## a-Ca9Sb37Se54
ML-r2SCAN with HSE06's shift results
remark: a learned potential made the glass; this method failed a lab check
estimated Tauc-plot optical bandgap: 1.50 eV

## Ca2HfTiP4 (space group P2/m, monoclinic)
ML-DFT (r2SCAN) results
E_f: -1.34 eV per atom